Estimates, from a fitted model

# ML-estimated characteristic Debye temperature [K]; ML-estimated formation enthalpy [eV/atom]
MoC, 756 -0.19
Ca2MnCd2As2O2, 246 -1.50
Co2SnTi0.22V0.78, 356 -0.21
YbNaAs2, 219 -0.93
Cr1.8Fe0.2GeC, 507 -0.13
ZnS0.94Se0.06, 338 -1.05
Hf3SiC2, 461 -0.99
K3Zn2SbO6, 377 -1.85
Ce4DyPt3C7, 294 -0.57
AsPd2Br [Fm-3m, #225], 161 -0.41
SrCu2SnSe2O2, 246 -1.31
LaIr4As12, 326 -0.59
Zr4Lu2O, 251 -0.93
Gd3Fe(SO)3, 313 -2.69
O0.1N0.9, 188 0.58
Na2Hf3OF12, 325 -3.85
Na0.552Pb0.048CoO2, 390 -1.45
Mg3O, 502 -1.26
NaCd13 [Fm-3c], 192 -0.03
Lu2TlHg2, 161 -0.48
ZrTiNbAlV, 310 -0.25
Pr3Al7Ag2, 329 -0.50
SnY2S4, 278 -1.80